Crystal & Symmetry & System & Method & Result \\
\hline
ScO(IO$_3$) & Pnma & temperature: 300 & ML-r²SCAN & mean lattice thermal conductivity with one isotope of each element at 300 K by the Boltzmann equation in r2SCAN 2.87 W/(m K) \\
Ba$_3$TiO$_5$ & P2$_1$ & calculated at 300 K & ML-r²SCAN & isotopically pure lattice thermal conductivity 0.91 W/(m K) \\
HoBS3 & C2/c & at 300 K & ML-r²SCAN & isotopically pure lattice thermal conductivity 2.42 W/(m K) \\
SiSnSe$_4$ & I-42d & calculated at 300 K & ML-r2SCAN+rVV10 & isotopically pure lattice thermal conductivity 2.46 W/(m K) \\
C$_5$H$_{10}$N$_2$O$_5$ & C2/c & calculated at 300 K & ML-r²SCAN & isotopically pure lattice thermal conductivity 1.79 W/(m K) \\
TaAs$_2$O$_7$ & P2$_1$ & calculated at 300 K & ML-r²SCAN & isotopically pure lattice thermal conductivity 1.54 W/(m K) \\
SrCaCdBiAs & C2/c & calculated at 300 K & ML-r2SCAN+rVV10 & isotopically pure lattice thermal conductivity 1.04 W/(m K) \\
K$_3$Rb$_2$Tc$_5$O$_{20}$ & P1 & calculated at 300 K & ML-r²SCAN & isotopically pure lattice thermal conductivity 0.44 W/(m K) \\
Ca$_3$TcO$_6$ & R-3 & calculated at 300 K & ML-r²SCAN & isotopically pure lattice thermal conductivity 6.0 W/(m K) \\
W$_3$MoS$_8$ & P-6m2 & calculated at 300 K & ML-r2SCAN+rVV10 & isotopically pure lattice thermal conductivity 140 W/(m K) \\
BaAl$_5$Ga$_3$Se$_8$S$_2$ & R3m & calculated at 300 K & ML-r2SCAN+rVV10 & isotopically pure lattice thermal conductivity 4.7 W/(m K) \\
Li$_2$B$_2$O$_5$ & Cmcm & calculated at 300 K & ML-r²SCAN & isotopically pure lattice thermal conductivity 6.4 W/(m K) \\
LiMgAlF$_6$ & P-31c & temperature: 300 & ML-r²SCAN & mean lattice thermal conductivity with one isotope of each element at 300 K by the Boltzmann equation in r2SCAN 7.1 W/(m K) \\
KZnCuSe2 & Cmme & - & ML-r²SCAN & mean lattice thermal conductivity with one isotope of each element at 300 K by the Boltzmann equation in r2SCAN 0.88 W/(m K) \\
GaGeO3 & P-31m & - & ML-r²SCAN & mean lattice thermal conductivity with one isotope of each element at 300 K by the Boltzmann equation in r2SCAN 28.2 W/(m K) \\
AgScTiO$_4$ & Imma & - & ML-r²SCAN & mean lattice thermal conductivity with one isotope of each element at 300 K by the Boltzmann equation in r2SCAN 2.48 W/(m K) \\
Ca4P6N12S & Pmn21 & at 300 K & ML-r²SCAN & isotopically pure lattice thermal conductivity 2.96 W/(m K) \\
Cs$_4$K$_2$Be$_3$InP$_5$ & P2/c & temperature: 300 & ML-r2SCAN+rVV10 & mean lattice thermal conductivity with one isotope of each element at 300 K by the Boltzmann equation in r2SCAN 0.75 W/(m K) \\
CaHf2O5 & P3m1 & at 300 K & ML-r²SCAN & isotopically pure lattice thermal conductivity 3.9 W/(m K) \\
Mg$_4$SnSi & R-3m & calculated at 300 K & ML-r²SCAN & isotopically pure lattice thermal conductivity 5.9 W/(m K) \\
Rb$_2$Ra$_2$O$_3$ & Pnma & - & ML-r2SCAN+rVV10 & mean lattice thermal conductivity with one isotope of each element at 300 K by the Boltzmann equation in r2SCAN 0.98 W/(m K) \\
LiCa$_2$Be$_{11}$AsP$_8$ & P-1 & temperature: 300 & ML-r2SCAN+rVV10 & mean lattice thermal conductivity with one isotope of each element at 300 K by the Boltzmann equation in r2SCAN 7.6 W/(m K) \\
Rb$_3$CdB$_5$O$_{10}$ & P2$_1$/c & - & ML-r²SCAN & mean lattice thermal conductivity with one isotope of each element at 300 K by the Boltzmann equation in r2SCAN 0.82 W/(m K) \\
Zn2MoO5 & Pnnm & at 300 K & ML-r²SCAN & isotopically pure lattice thermal conductivity 1.37 W/(m K) \\
kesterite Ag$_2$ZnSiS$_4$ & - & - & ML-r2SCAN+rVV10 & mean lattice thermal conductivity with one isotope of each element at 300 K by the Boltzmann equation in r2SCAN 0.72 W/(m K) \\
Ni3Al2O8 & C2/m & at 300 K & ML-r²SCAN & isotopically pure lattice thermal conductivity 31.8 W/(m K) \\
B2O3 & Ia-3 & at 300 K & ML-r²SCAN & isotopically pure lattice thermal conductivity 2.55 W/(m K) \\
Al4TlInP6 & C2/m & temperature: 300 & ML-r²SCAN & mean lattice thermal conductivity with one isotope of each element at 300 K by the Boltzmann equation in r2SCAN 10.2 W/(m K) \\
Ca$_3$MgCdO$_5$ & Pmm2 & calculated at 300 K & ML-r²SCAN & isotopically pure lattice thermal conductivity 7.2 W/(m K) \\
Li6Ba3Ta2O11 & Pmma & at 300 K & ML-r²SCAN & isotopically pure lattice thermal conductivity 2.09 W/(m K) \\
Li$_4$Be$_3$(PO$_4$)$_3$I & P-43n & calculated at 300 K & ML-r²SCAN & isotopically pure lattice thermal conductivity 8.8 W/(m K) \\
Ba4As2O & I4mm & - & ML-r2SCAN+rVV10 & mean lattice thermal conductivity with one isotope of each element at 300 K by the Boltzmann equation in r2SCAN 0.97 W/(m K) \\